Hf3InH3 [Pm-3n], (211) surface
functional: an ML model of the study of adsorption in HSE06+D4 (starting from r²SCAN's structures)
HSE06-D4 adsorption energy of NH3: -1.39 eV

SnZnO3 [R-3], (0001) surface
functional: an ML model of the study of adsorption in HSE06 (starting from r²SCAN's structures)
HSE06 adsorption energy of OH: 2.54 eV

Rh2W3O12(100) surface [Pbcn]
functional: ML-RPBE
H adsorption energy (RPBE): -0.60 eV

MnFe6Ga6 [Immm], (010) surface
functional: an ML model of the study of adsorption in HSE06 (starting from r²SCAN's structures)
oxygen adsorption energy calculated with the HSE06 hybrid functional: -0.31 eV

NbVIr2Sn2(100) surface [Pm]
functional: ML-DFT (r2SCAN)
hydrogen adsorption energy calculated with the r²SCAN functional: -0.77 eV

CrZn3(111) surface [Pm-3m]
functional: an ML model of the study of adsorption in HSE06+D4 (starting from r²SCAN's structures)
S* adsorption energy ΔE_ads (hybrid DFT, HSE06+D4): -1.76 eV

Rh2Ga3 [R-3m], (0001) surface
functional: ML-DFT (r2SCAN)
hydrogen adsorption energy calculated with the r²SCAN functional: -0.25 eV

Ca4SnGe3P8(110) surface [I-42d]
functional: an ML model of the study of adsorption in HSE06+D4 (starting from r²SCAN's structures)
HSE06-D4 adsorption energy of CO: -0.66 eV

orthorhombic Ni2Si(210) surface
functional: an ML model of the study of adsorption in HSE06+D4 (starting from r²SCAN+rVV10's structures)
S* adsorption energy ΔE_ads (hybrid DFT, HSE06+D4): -1.58 eV

SrPd3Bi2(100) surface [C2/m]
functional: ML-RPBE
C adsorption energy (RPBE): 3.79 eV

Be2SnSiP4(100) surface [I-4]
functional: ML-DFT (r2SCAN)
oxygen adsorption energy calculated with the r²SCAN functional: -1.76 eV

Cu3SnW4S18(100) surface [Pmc21]
functional: ML-RPBE
N adsorption energy (RPBE): 1.62 eV

U2Co2Au5Sn4(001) surface [I4/mmm]
functional: ML-RPBE
H adsorption energy (RPBE): 0.28 eV

IrSi(001) surface [P4/nmm]
functional: ML-DFT (r2SCAN)
NH3 adsorption energy using the regularized-restored SCAN (r²SCAN) functional: -1.05 eV

AcZr2Al2Pd4(11-21) surface [P-62m]
functional: ML-DFT (r2SCAN)
fluorine adsorption energy calculated with the r²SCAN functional: -2.71 eV

Ta2Ge2Si(0001) surface [P63/mmc]
functional: an ML model of the study of adsorption in HSE06+D4 (starting from r²SCAN's structures)
O* adsorption energy ΔE_ads (hybrid DFT, HSE06+D4): -0.02 eV

Mg5Ga2Pt5Au3 [Pbam], (010) surface
functional: ML-RPBE
N adsorption energy (RPBE): 1.52 eV

La5Sc3Ge [P63/mcm], (10-12) surface
functional: an ML model of the study of adsorption in HSE06+D4 (starting from r²SCAN's structures)
N* adsorption energy ΔE_ads (hybrid DFT, HSE06+D4): -3.18 eV

MnV3Pt3O3(111) surface [Pmma]
functional: an ML model of the study of adsorption in HSE06+D4 (starting from r²SCAN's structures)
H* adsorption energy ΔE_ads (hybrid DFT, HSE06+D4): -0.95 eV

TaIr3B4(20-21) surface [P63/m]
functional: an ML model of the study of adsorption in HSE06 (starting from r²SCAN's structures)
oxygen adsorption energy calculated with the HSE06 hybrid functional: -1.38 eV

Zn6S(0001) surface [P-31c]
functional: an ML model of the study of adsorption in HSE06+D4 (starting from r²SCAN's structures)
Cl* adsorption energy ΔE_ads (hybrid DFT, HSE06+D4): -0.82 eV

La2NiAl7(213) surface [I41md]
functional: an ML model of the study of adsorption in HSE06 (starting from r²SCAN's structures)
HSE06 adsorption energy of CO: -1.65 eV

Hf3RhZn2(210) surface [P4/mmm]
functional: ML-RPBE
N adsorption energy (RPBE): -2.23 eV

Na3CuFe4O12(001) surface [P-1]
functional: an ML model of the study of adsorption in HSE06 (starting from r²SCAN's structures)
HSE06 adsorption energy of H2O: -0.74 eV